Estimates for ideal, clean interfaces

the cubic SrTl(100)/orthorhombic InS(100) interface was studied in ML-predicted r²SCAN+rVV10 (remark: this method failed a lab check: work of separation), where its work per unit area to separate the interface into two free surfaces equals 2.2 J/m^2.

the tetragonal NbGa3(101)/cubic HfMo2(100) interface was studied in ML-predicted r²SCAN+rVV10, where its work per unit area to separate the interface into two free surfaces equals 4.06 J/m^2.

the hexagonal TaSi2(10-11)/cubic Cu(110) interface was studied in ML-predicted r²SCAN+rVV10, where its work per unit area to separate the interface into two free surfaces equals 3.32 J/m^2.

the hexagonal NbN(10-10)/hexagonal MoC(10-10) interface was studied in ML-predicted r²SCAN+rVV10, where its work per unit area to separate the interface into two free surfaces equals 3.09 J/m^2.

Within ML-predicted r²SCAN+rVV10, the cubic Cu(111)/rhombohedral RbSmSe2(0001) interface (remark: this method failed a lab check: work of separation) is found to have a work per unit area to separate the interface into two free surfaces of 0.38 J/m^2.

Within ML-predicted r²SCAN+rVV10, the cubic Pd(100)/cubic Na2Se(111) interface (remark: this method failed a lab check: work of separation) is found to have a work per unit area to separate the interface into two free surfaces of 0.85 J/m^2.

Within ML-predicted r²SCAN+rVV10, P6/mmm BaAg5(10-10) on Im-3m Nb(110) is found to have a work per unit area to separate the interface into two free surfaces of 2.51 J/m^2.

the orthorhombic PtGe2(010)/cubic CoAl2O4(100) interface was studied in ML-predicted r²SCAN+rVV10 (remark: this method failed a lab check: work of separation), where its work per unit area to separate the interface into two free surfaces equals 1.7 J/m^2.

R-3m LiPb(11-20) on Pnma TiSi(001) was studied in ML-predicted r²SCAN+rVV10, where its work per unit area to separate the interface into two free surfaces equals 1.34 J/m^2.

Ca(001)/ruthenium diboride-structured OsB2(210) was studied in ML-predicted r²SCAN+rVV10 (remark: this method has passed no lab check, and failed one on pairs that react), where its reversible work per unit area to separate the interface into two free surfaces equals 2.44 J/m^2.

Y(0001)/Ti-terminated orthorhombic perovskite-structured CaTiO3(010) was studied in ML-predicted r²SCAN+rVV10 (remark: this method failed a lab check: a work of adhesion's change between two substrates), where its reversible work per unit area to separate the interface into two free surfaces equals 2.69 J/m^2.

Within ML-predicted r²SCAN+rVV10, the cubic SrTe(100)/cubic PbSe(110) interface is found to have a work per unit area to separate the interface into two free surfaces of 0.45 J/m^2.